Machine-learning estimates

[ML-r2SCAN] ScCu2Sn3 (C2/m): Fermi-level density of states = 0.308 per eV per atom
[ML-r2SCAN] LaInPtAu (Amm2): Fermi-level density of states = 0.446 per eV per atom
[ML-r2SCAN] Y4IrAg (F-43m): Fermi-level density of states = 0.93 per eV per atom
[ML-r2SCAN] Sc3Ru4Zn12 (Cmce): Fermi-level density of states = 0.430 per eV per atom
[ML-r2SCAN] La3Mg4Al4 (Immm): Fermi-level density of states = 0.358 per eV per atom
[ML-r2SCAN] Lu3Na4N4 (Immm): Fermi-level density of states = 0.122 per eV per atom
[ML-r2SCAN] Ba12Sr4Ca12MgAu2 (R-3m): Fermi-level density of states = 0.94 per eV per atom
[ML-r2SCAN] Dy2ZrNbTl2CrIr (F-43m): Fermi-level density of states = 0.405 per eV per atom
[ML-r2SCAN] Sc2ZnPt (Amm2): Fermi-level density of states = 0.71 per eV per atom
[ML-r2SCAN+rVV10] CaHfSb2 (R3m): Fermi-level density of states = 0.232 per eV per atom
[ML-r2SCAN] Ho2Pd2Pb (P4/mbm): Fermi-level density of states = 0.494 per eV per atom
[ML-r2SCAN] ScMg2Ge2 (I4/mmm): Fermi-level density of states = 0.369 per eV per atom
[ML-r2SCAN+rVV10] ordered In0.5Ga0.5Sb2 (P3m1): Fermi-level density of states = 0.235 per eV per atom
[ML-r2SCAN] HfRhAu (P4/nmm): Fermi-level density of states = 0.553 per eV per atom
[ML-r2SCAN] Eu3Ag2P3Pd4Pt3 (P4/nmm): Fermi-level density of states = 0.76 per eV per atom
[ML-r2SCAN] Sc4AuTeN2 (P-6m2): Fermi-level density of states = 0.501 per eV per atom
[ML-r2SCAN] Ca5TiSn2 (Pbam): Fermi-level density of states = 0.249 per eV per atom
[ML-r2SCAN+rVV10] TaCrNi2Te5Se4 (P2/m): Fermi-level density of states = 0.329 per eV per atom
[ML-r2SCAN] Sr3Ca8GaSi5Pt3 (I4/m): Fermi-level density of states = 0.367 per eV per atom
[ML-r2SCAN] La2Y3B12As8Pt15 (Pmm2): Fermi-level density of states = 0.233 per eV per atom
[ML-r2SCAN] Sc4MnPd15 (P4/mmm): Fermi-level density of states = 0.668 per eV per atom
[ML-r2SCAN] Mo2InMn (Pmmm): Fermi-level density of states = 0.554 per eV per atom
[ML-r2SCAN+rVV10] Sr2Bi3 (Immm): Fermi-level density of states = 0.415 per eV per atom
[ML-r2SCAN] Y7AlFe15B15 (Pnma): Fermi-level density of states = 0.363 per eV per atom
[ML-r2SCAN] TaCoSi2 (P1): Fermi-level density of states = 0.272 per eV per atom
[ML-r2SCAN] Zn2Pt3Pb4 (I4_1/amd): Fermi-level density of states = 0.381 per eV per atom
[ML-r2SCAN] Sc32Sb8Pd21Pt3 (Immm): Fermi-level density of states = 0.555 per eV per atom
[ML-r2SCAN+U] RuMnSbO6 (P4_2nm): Fermi-level density of states = 0.072 per eV per atom
[ML-r2SCAN] Ca2Pd4GaSb3 (P-4m2): Fermi-level density of states = 0.484 per eV per atom
[ML-r2SCAN+rVV10] In3Al2Bi2 (I-43m): Fermi-level density of states = 0.449 per eV per atom
[ML-r2SCAN] Hf3Zr2Rh2 (C2/m): Fermi-level density of states = 0.96 per eV per atom
[ML-r2SCAN] LiTi2MoIr5Ru (P-3c1): Fermi-level density of states = 0.476 per eV per atom